Estimates for ideal, clean interfaces

Formula & Theory & Remark & Work of separation [J/m²] \\
\hline
trigonal Ti$_3$O(0001) on top of antifluorite Ir$_2$P(111) & ML-r²SCAN+rVV10 & - & 5.27 \\
Fm-3m Ac(111) on Pnma PdSi(101) & ML-r²SCAN+rVV10 & - & 2.59 \\
orthorhombic La$_3$TaO$_7$(110) on top of InSe(0001) (P6$_3$/mmc) & ML-r²SCAN+rVV10 & - & 0.33 \\
B2 HoRh(110) on top of hexagonal ScB$_2$(0001) & ML-r²SCAN+rVV10 & - & 4.35 \\
hexagonal Be(0001) on top of orthorhombic PbBr$_2$(001) & ML-r²SCAN+rVV10 & this method failed a lab check: work of separation & 0.33 \\
P-3m1 Sm2O2S(0001) on P63/mmc InGaO3(0001) & ML-r²SCAN+rVV10 & - & 1.46 \\
fcc Pb(110) on top of orthorhombic W$_2$C(010) & ML-r²SCAN+rVV10 & - & 2.19 \\
monoclinic ZrTe$_3$(001) on top of tetragonal Ba$_2$PbO$_4$(001) & ML-r²SCAN+rVV10 & this method failed a lab check: work of separation & 0.36 \\
tetragonal MoO$_2$(001) on top of orthorhombic LiC(101) & ML-r²SCAN+rVV10 & this method failed a lab check: work of separation & 1.08 \\
cubic HfRu(100) on top of chalcopyrite AgAlTe$_2$(110) & ML-r²SCAN+rVV10 & this method failed a lab check: work of separation & 2.48 \\
trigonal Sb$_2$Te(0001) on top of rhombohedral CaUO$_4$(01$\bar{1}$2) & ML-r²SCAN+rVV10 & this method failed a lab check: work of separation & 0.37 \\
Pna21 MgSiN2(010) on I4/mmm CsAuCl3(001) & ML-r²SCAN+rVV10 & - & 0.44 \\